Estimates for ideal, clean interfaces

With ML-predicted r²SCAN+rVV10, we obtain for cubic SnTe(100)/tetragonal ZnF₂(110) an interface separation energy of 0.41 J m-2.
With ML-predicted r²SCAN+rVV10, we obtain for P4132 Mo3Al2C(110) on P3121 BiPO4(10-10) (remark: this method failed a lab check: work of separation) an interface separation energy of 1.86 J m-2.
Calculations on I4/mmm La2O2Te(101) on P42/mmc PtS(100) with ML-predicted r²SCAN+rVV10 yield an interface separation energy of 1.59 J m-2.
Calculations on orthorhombic YGe(111)/hexagonal MoSe₂(0001) with ML-predicted r²SCAN+rVV10 (remark: this method failed a lab check: work of separation) yield an interface separation energy of 0.57 J m-2.
With ML-predicted r²SCAN+rVV10, we obtain for R-3m B6O(0001) on R-3 La4Ti3O12(0001) an interface separation energy of 2.16 J m-2.
Calculations on Pm-3m YZn(111) on R-3m Bi2Te3(0001) with ML-predicted r²SCAN+rVV10 (remark: this method failed a lab check: work of separation) yield an interface separation energy of 2.22 J m-2.
Calculations on R-3m As(0001) on C2/m Sr2Ru3O10(100) with ML-predicted r²SCAN+rVV10 yield an interface separation energy of 0.36 J m-2.
Calculations on fcc Au(100)/monoclinic Ta₂Se₃(101̄) with ML-predicted r²SCAN+rVV10 yield an interface separation energy of 0.93 J m-2.
With ML-predicted r²SCAN+rVV10, we obtain for Au(001) on NbC(001) (rock salt structure) (remark: this method has passed no lab check, and failed one on pairs that react) a work of interfacial separation per unit area of 2.04 J m-2.
Calculations on an Y(0001)/RuB₂(210) stack with ML-predicted r²SCAN+rVV10 (remark: this method has passed no lab check, and failed one on pairs that react) yield a work of interfacial separation per unit area of 3.58 J m-2.
With ML-predicted r²SCAN+rVV10, we obtain for cubic RuAl(100)/cubic AlAs(110) (remark: this method failed a lab check: work of separation) an interface separation energy of 3.99 J m-2.
With ML-predicted r²SCAN+rVV10, we obtain for P-3m1 CaCd2Sb2(0001) on P3221 SiO2(10-10) an interface separation energy of 1.19 J m-2.
With ML-predicted r²SCAN+rVV10, we obtain for fcc Ag(100)/cubic MgAu(100) an interface separation energy of 2.08 J m-2.
With ML-predicted r²SCAN+rVV10, we obtain for C15 HfMo₂(111)/γ′-Cu₃Al(100) an interface separation energy of 4.09 J m-2.
Calculations on antifluorite Ir₂P(110)/tetragonal Na₃PaF₈(110) with ML-predicted r²SCAN+rVV10 (remark: this method failed a lab check: work of separation) yield an interface separation energy of 0.43 J m-2.
With ML-predicted r²SCAN+rVV10, we obtain for a Re(0001)/ZnGa₂O₄(001) stack (remark: this method failed a lab check: a work of adhesion's change between two substrates) a work of interfacial separation per unit area of 1.4 J m-2.
With ML-predicted r²SCAN+rVV10, we obtain for TiSi₂(010) [Fddd]/cubic ScF₃(100) (remark: this method failed a lab check: work of separation) an interface separation energy of 0.74 J m-2.
With ML-predicted r²SCAN+rVV10, we obtain for Pnma SrNbO3(100) on P42/mnm IrO2(100) an interface separation energy of 3.93 J m-2.
With ML-predicted r²SCAN+rVV10, we obtain for a Zn(0001)/Ta₃N₅(011) stack (remark: this method failed its lab check) a work of interfacial separation per unit area of 0.96 J m-2.
Calculations on cubic MgPd(100)/cubic FeCo(110) with ML-predicted r²SCAN+rVV10 yield an interface separation energy of 3.05 J m-2.
Calculations on Pnma PtGe(001) on Cmcm ZrSi2(001) with ML-predicted r²SCAN+rVV10 yield an interface separation energy of 2.11 J m-2.
With ML-predicted r²SCAN+rVV10, we obtain for hexagonal Ti₅Si₃(0001)/trigonal Ag₂BaS₂(0001) (remark: this method failed a lab check: work of separation) an interface separation energy of 2.51 J m-2.
With ML-predicted r²SCAN+rVV10, we obtain for hexagonal Be(101̄1)/cubic LaPt₂(111) an interface separation energy of 2.91 J m-2.
Calculations on orthorhombic Co₂Si(001)/tetragonal HfO₂(001) with ML-predicted r²SCAN+rVV10 (remark: this method failed a lab check: work of separation) yield an interface separation energy of 1.33 J m-2.